Estimates, from a fitted model

Columns: ML-estimated volume per atom [Å^3]; ML-estimated thermal conductivity [W/(m K)]; ML-estimated volume modulus [GPa]; ML-estimated modulus of rigidity [GPa]
Nd4Te3O10F6 14.5 1.50 79 37.3
CsPO3 [Pnma] 19.0 1.57 22.8 11.8
K2CoS2O6 15.0 2.19 42.7 20.6
Mn3Cd0.15Ni0.85N0.93 11.8 11.3 140 82
Ag2ZrF2Se1.8Te0.2O6 14.2 0.66 46.5 20.6
SiTeFe 17.3 8.7 98 81
SbP1.5As0.5O7 [P21/c] 13.2 3.48 55 38.8
SrHfTl2Se4 28 0.59 33.7 18.6
Ge0.969Ga0.026Mo0.0009W0.0042O2 12.2 16.6 96 52
Tl2S0.2Mo0.8O4 18.9 0.81 25.9 10.0
GeSbOF9 15.2 1.36 14.7 10.5
PtCr2O4 10.7 8.4 200 76
La5Si8Ag2Ru2 21 6.4 92 52
Na3Sr3GaSb4 32 1.01 30.7 17.3
Mn7As4Cl1.97I0.03O16 13.6 2.52 89 34.8
Cs3NaTa4As2O17 16.0 1.20 79 43.2
TlBi8AuBr9 33 0.310 24.6 8.7
La1.2Er0.8FeSbO7 12.7 2.55 168 74
SbC18Cl10F5 17.4 1.80 9.1 4.09
Ni2Zr2Si3 14.6 11.7 170 101
BaH4Se4O6 15.0 1.05 24.9 11.0
CsBP2O7 14.7 1.93 38.9 27.1
LaAl2P3O12 11.7 4.14 104 62
Eu0.95Sm0.05Ag0.95TeF 22 1.04 53 22.3
MnNi2SiH2O6 9.7 2.48 97 49.3
NaTe8InGe3 32 0.52 21.8 10.4
Sr2LaVO6 15.6 1.88 86 38.0
AsH5C3NCl5 16.4 1.41 8.8 4.86
Tb3.6Y0.4CdPd 27 1.51 60 23.4
Sb7Te8Cl35 31 0.64 12.8 6.8
V5P5Br3 17.6 4.33 59 42.2
C4H8AsONCl4 13.5 1.31 9.8 4.71